Machine-learning estimates, not calculations

crystal	symmetry	case	theory	result
InGaZnO4	P2/m	Cd on Zn's site next to interstitial F, an ordered alloy	ML-estimated HSE06 hybrid DFT	Eb (isolated defects minus complex) for (Cd_Zn-F_i)^{0} from Cd_Zn^{0} + F_i^{0} 0.26 eV
4H-SiC	P63mc	Ga on Si's site next to Sn on C's site	surrogate HSE06 hybrid DFT	Eb (isolated defects minus complex) for EF at midgap -0.14 eV
c-silicon	-	substitutional C dopant paired with vanadium at an interstitial site	ML-HSE06 hybrid DFT	Eb (isolated defects minus complex) for (C_Si-vanadium_i)^{+2} from C_Si^{0} + vanadium_i^{+2} -0.03 eV
theta-Al2O3	C2/m	Al on O's site next to a vacancy of Al	surrogate HSE06 hybrid DFT	Eb (isolated defects minus complex) for (Al_O-V_Al)^{+4} from Al_O^{+5} + V_Al^{-1} 7.69 eV
monoclinic hafnium dioxide	P21/c, No. 14	substitutional S on the O site paired with substitutional Y on the Hf site	estimated HSE06 hybrid DFT	Eb (isolated defects minus complex) for (S_O-Y_Hf)^{+5} from S_O^{+6} + Y_Hf^{-1} 1.65 eV
wurtzite gallium(III) nitride	P63mc, No. 186	substitutional La on the Ga site paired with Fe at an interstitial site	surrogate HSE06 hybrid DFT	Eb (isolated defects minus complex) for (La_Ga-Fe_i)^{0} from La_Ga^{0} + Fe_i^{0} 0.27 eV
bixbyite indium sesquioxide	Ia-3, No. 206	substitutional Ca on the In site paired with a vacancy on the O sublattice	surrogate HSE06 hybrid DFT	Eb (isolated defects minus complex) for neutral pair from neutral constituents 2.93 eV
rhombohedral lanthanum aluminum oxide	-	substitutional Mg on the La site paired with Ni at an interstitial site	estimated HSE06 hybrid DFT	Eb (isolated defects minus complex) for (Mg_La-Ni_i)^{+1} from Mg_La^{-1} + Ni_i^{+2} 1.35 eV